Note: every value here is a machine-learned estimate of the named method's result; none was calculated or measured. Some random noise has been added.

Checked the surrogate r2SCAN work of separation (relaxed, with the impurity staying on whichever surface gives the lower energy) for Sr(111) on N-ended Ta2N(-12-11) (ε-Fe2N structure) with 1.2e15 atoms/cm² of S where the two meet (remark: not checked against measurements) and got 0.8 J/m2.
Note on a complex of the H-on-O substitution and a single vanadium interstitial at nearest-neighbour separation in zircon, ZrSiO4: defect binding energy (pair and separate parts all uncharged, positive means bound) with surrogate HSE06 is about 1.9 eV.
What does surrogate r2SCAN+rVV10 give for the relaxed separation energy per unit area of a film of Cd(0001) on ZrC(001) (rock salt structure) with P at 0.60 monolayer coverage at the interface (remark: this method has passed no lab check, and failed one on pairs that react)? 0.49 J/m2.
The predicted dopant segregation energy for an interstitial Pt atom where Yb3Ge5 meets SiGe(001) (remark: an idealized interface), using surrogate r2SCAN, is about -3.5 eV.
Note on a film of Ru(0001) on α-cristobalite-type SiO2(101) with 6.1 atoms/nm² of Al at the interface (remark: not checked against measurements): impurity-modified work of separation with surrogate r2SCAN is 0.1 J/m2.
System: the ZrC (rock salt)/SiGe(001) heterointerface hosting Bi occupying one Si site (remark: an idealized interface); functional: surrogate r2SCAN; segregation energy (minimum dopant energy over interface sites minus its energy within the semiconductor): -1.7 eV.
Checked the surrogate HSE06 binding energy (drop in energy from two distant neutral defects to one neutral pair) for Ru at an interstitial site with the Zn_Ge substitutional defect as its nearest neighbour in germanium and got 1.4 eV.
The neutral-state binding energy for one Sc atom in an interstitial position and the Cd-on-Ga substitution in adjacent positions in the GaN lattice, according to surrogate HSE06, is 4.4 eV.
At the surrogate r2SCAN level, the dopant segregation energy for the S interstitial at an interface site in the amorphous Al0.9Mg0.1O1.45/SiGe(001) stack (remark: an idealized interface; a learned potential made the glass) is -1.8 eV.
Modelling the Co_i defect trapped by a single Al4V defect in Ge (Fd-3m) (remark: all defects neutral) with surrogate HSE06, one finds that the stepwise interstitial binding energy is 1.94 eV.
Surrogate r2SCAN predicts the work of separation (relaxed, with the impurity staying on whichever surface gives the lower energy) for an interface holding F at a coverage of 1/3 ML between Ir(001) and zircon-type ZrSiO4(100) (remark: not checked against measurements) to be 0.87 J/m2.
For a system consisting of the interface between CuPd(110) and spinel-type ZnGa2O4(001) containing Cl impurities at 1.4e15 cm⁻² (remark: this method failed a lab check: a work of adhesion's change between two substrates), the surrogate r2SCAN+rVV10 relaxed work of separation (cost per unit area of detaching the film, with the impurity on the more favourable face) is 0.5 J/m2.
